Task: estimate the ML-r2SCAN result for β-ZnB4O7.
Answer: enthalpy of formation -2.41 eV atom⁻¹